monoclinic PdHfF<sub>8</sub> in C2/c, No. 15, fluorine self-interstitial (F<sub>i</sub>) | ML-r²SCAN with HSE06 band edges (remark: further charges may be stable) | (0/-1) charge transition level above the VBM 2.3 eV
monoclinic ordered Ge<sub>0.3125</sub>Si<sub>0.6875</sub> in Cm, No. 8, nickel at the germanium position (NiGe) | ML-hybrid DFT (HSE06) (remark: further charges may be stable) | (0/-1) charge transition level above the VBM 0.5 eV
tetragonal AgGaSiS<sub>4</sub> in I-4, No. 82, fluorine at the sulfur position (FS) | ML-r²SCAN with HSE06 band edges (remark: further charges may be stable) | (0/-1) charge transition level above the VBM 2.2 eV
Ag2GaScTe4 in I-4, Te vacancy | ML-hybrid DFT (HSE06) (remark: further charges may be stable) | (0/-1) charge transition level above the VBM 1.3 eV
CaMg(AsO4)F in C2/c, N on O's site | ML-hybrid DFT (HSE06) (remark: further charges may be stable) | (0/-1) charge transition level above the VBM 2.9 eV
tetragonal ordered ZnTe<sub>0.5</sub>Se<sub>0.5</sub> in I-42d, No. 122, lithium at the zinc position (LiZn) | ML-r²SCAN+rVV10 with HSE06 band edges (remark: further charges may be stable) | (0/-1) charge transition level above the VBM 0.1 eV
triclinic Li<sub>8</sub>Ta<sub>2</sub>O<sub>9</sub> in P-1, No. 2, tungsten at the tantalum position (WTa) | ML-r²SCAN with HSE06 band edges (remark: further charges may be stable) | (0/-1) charge transition level above the VBM 5.0 eV
orthorhombic Y<sub>3</sub>AlO<sub>6</sub> in Cmc2<sub>1</sub>, No. 36, vanadium at the aluminum position | ML-DD-RSH-CAM (remark: further charges may be stable) | (0/-1) charge transition level above the VBM 5.4 eV
cubic Cs<sub>2</sub>Te in Fm-3m, No. 225, cesium vacancy defect (VCs) | ML-r²SCAN+rVV10 with HSE06 band edges (remark: further charges may be stable) | (0/-1) charge transition level above the VBM 0.9 eV
Mg5(BO3)3F in Pnma, Te on F's site | ML-hybrid DFT (HSE06) (remark: further charges may be stable) | (0/-1) charge transition level above the VBM 3.3 eV
cubic Ba<sub>2</sub>ZnMoO<sub>6</sub> in Fm-3m, No. 225, iron at the barium position (FeBa) | ML-DD-RSH-CAM (remark: further charges may be stable) | (0/-1) charge transition level above the VBM 4.0 eV
hexagonal InSb in P6<sub>3</sub>mc, No. 186, indium antisite on the antimony site (InSb) | ML-r²SCAN with HSE06 band edges (remark: further charges may be stable) | (0/-1) charge transition level above the VBM 0.2 eV
monoclinic Sr<sub>6</sub>Y<sub>2</sub>Al<sub>4</sub>O<sub>15</sub> in C2, No. 5, lanthanum at the yttrium position (LaY) | ML-r²SCAN with HSE06 band edges (remark: further charges may be stable) | (0/-1) charge transition level above the VBM 5.8 eV
trigonal BaGaSnH in P3m1, No. 156, boron at the tin position (BSn) | ML-hybrid DFT (HSE06) (remark: further charges may be stable) | (0/-1) charge transition level above the VBM 0.2 eV
cubic ScNiSb in F-43m, No. 216, tellurium at the antimony position (TeSb) | ML-r²SCAN with HSE06 band edges (remark: further charges may be stable) | (0/-1) charge transition level above the VBM 0.6 eV
monoclinic BaGe(PO<sub>4</sub>)<sub>2</sub> in C2/m, No. 12, potassium at the barium position (KBa) | ML-r²SCAN with HSE06 band edges (remark: further charges may be stable) | (0/-1) charge transition level above the VBM 1.3 eV
rhombohedral GeTe in R3m, No. 160, nitrogen at the tellurium position (NTe) | ML-r²SCAN+rVV10 with HSE06 band edges (remark: further charges may be stable) | (0/-1) charge transition level above the VBM 0.0 eV
SnS2 in P63mc, Sb on Sn's site | ML-hybrid DFT (HSE06) (remark: further charges may be stable) | (0/-1) charge transition level above the VBM 1.8 eV
orthorhombic ScOCl in Pmmn, No. 59, nickel at the scandium position (NiSc) | ML-hybrid DFT (HSE06) (remark: further charges may be stable) | (0/-1) charge transition level above the VBM 1.1 eV
orthorhombic Na<sub>5</sub>YO<sub>4</sub> in Pbca, No. 61, chlorine at the oxygen position (ClO) | ML-r²SCAN with HSE06 band edges (remark: further charges may be stable) | (0/-1) charge transition level above the VBM 4.3 eV
cotunnite-type CaF<sub>2</sub>, lithium at the calcium position (LiCa) | ML-r²SCAN with HSE06 band edges (remark: further charges may be stable) | (0/-1) charge transition level above the VBM 2.3 eV
tetragonal Zn<sub>2</sub>AlPN<sub>4</sub> in I-4, No. 82, aluminum vacancy defect (VAl) | ML-hybrid DFT (HSE06) (remark: further charges may be stable) | (0/-1) charge transition level above the VBM 1.6 eV
LiCa2C3Cl in P4/mbm, Li vacancy | ML-DD-RSH-CAM (remark: further charges may be stable) | (0/-1) charge transition level above the VBM 0.2 eV
monoclinic InAsO<sub>4</sub> in C2/c, No. 15, carbon at the arsenic position (CAs) | ML-r²SCAN with HSE06 band edges (remark: further charges may be stable) | (0/-1) charge transition level above the VBM 1.7 eV
triclinic YMnCu<sub>3</sub>SiS<sub>4</sub> in P1, No. 1, sulfur vacancy defect (VS) | ML-DD-RSH-CAM (remark: further charges may be stable) | (0/-1) charge transition level above the VBM 1.9 eV
orthorhombic Ca<sub>2</sub>BiVO<sub>6</sub> in Cmc2<sub>1</sub>, No. 36, lead at the bismuth position (Pb<sub>Bi</sub>) | ML-hybrid DFT (HSE06) (remark: further charges may be stable) | (0/-1) charge transition level above the VBM 1.2 eV
triclinic BeIn<sub>2</sub>TeSe<sub>3</sub> in P1, No. 1, beryllium vacancy defect (VBe) | ML-DD-RSH-CAM (remark: further charges may be stable) | (0/-1) charge transition level above the VBM 0.8 eV
tetragonal AgCuInGaTe<sub>4</sub> in I-4, No. 82, hafnium at the gallium position (HfGa) | ML-r²SCAN+rVV10 with HSE06 band edges (remark: further charges may be stable) | (0/-1) charge transition level above the VBM 1.2 eV
rhombohedral MgTiO<sub>3</sub> in R-3, No. 148, nitrogen at the oxygen position (NO) | ML-hybrid DFT (HSE06) (remark: further charges may be stable) | (0/-1) charge transition level above the VBM 2.2 eV
AlTaO4 in Pbcn, interstitial H | ML-DD-RSH-CAM (remark: further charges may be stable) | (0/-1) charge transition level above the VBM 5.9 eV
TmNaSe2 in P2_12_12_1, Co at the Tm position | ML-DD-RSH-CAM (remark: further charges may be stable; 4f levels left out) | (0/-1) charge transition level above the VBM 0.5 eV
Ta4P6C12S in I-43m, interstitial S | ML-hybrid DFT (HSE06) (remark: further charges may be stable) | (0/-1) charge transition level above the VBM 1.4 eV